Estimates for ideal, clean interfaces

crystal & functional & remark & W_sep [J m-2] \\
\hline
Rh2P(110) on La2BiO2(101) & surrogate r2SCAN+rVV10 & - & 1.82 \\
Fm-3m NiSi2(111) on P-6m2 WC(10-10) & surrogate r2SCAN+rVV10 & - & 2.84 \\
PtSb(10-10) on Be(0001) & surrogate r2SCAN+rVV10 & - & 1.04 \\
Ti3SiC2(0001) on CdTe(111)B & surrogate r2SCAN+rVV10 & this method failed a lab check: work of separation & 2.88 \\
Pm-3m LuMg(110) on Fm-3m TaN(100) & surrogate r2SCAN+rVV10 & - & 2.87 \\
Fm-3m NdTe(100) on Fd-3m LuIr2(110) & surrogate r2SCAN+rVV10 & - & 2.55 \\
P-4m2 AlInP2(001) [zincblende (100)] on P-4m2 AlGaAs2(001) [zincblende (100)] & surrogate r2SCAN+rVV10 & - & 1.34 \\
tetragonal YSi2(001) on Cs(100) & surrogate r2SCAN+rVV10 & - & 1.07 \\